formula, symmetry, case, method, remark, result
CaNiTi2O6, "C2/c, No. 15", -, ML-r2SCAN+U+rVV10, -, energy of formation -2.9 eV/atom
Ag2GeS3, "Cmc2_1, No. 36", point defect Ni_Ge, ML-r2SCAN with HSE06 band edges, further charges may be stable, transition level above valence band (0/-1) 0.6 eV
amorphous Ta83Mo11Si6 oxide, -, -, ML-r2SCAN with HSE06's shift, a learned potential made the glass; this method failed a lab check, predicted Tauc gap 4.4 eV
Hf2RhIrAs2, "Pm, No. 6", point defect Se_As, ML-r2SCAN with HSE06 band edges, further charges may be stable, transition level above valence band (+1/0) 0.5 eV
VH2(110) on top of YOF(0001), -, -, ML-r2SCAN+rVV10 with HSE06 band edges, this method failed a lab check, electron barrier 2.1 eV
CuAu(101)/Al-ended Ti2AlC(0001) (211 MAX structure) stack, -, -, ML-r2SCAN+rVV10, this method failed a lab check, work of separation 3.0 J/m²
F-43m BN(100) on R-3c LaAlO3(10-14), -, -, ML-r2SCAN+rVV10, this method failed a lab check, work of separation 3.2 J/m²
Hf9Ti4Ag3S2N7, "P-3m1, No. 164", -, ML-r2SCAN, -, phonon-limited resistivity at 300 K 54 μΩ cm